Ni$_{3}$VP$_{4}$O$_{16}$ (Pmmn) was studied in ML-HSE06, where its predicted band-gap energy equals 0.48 eV.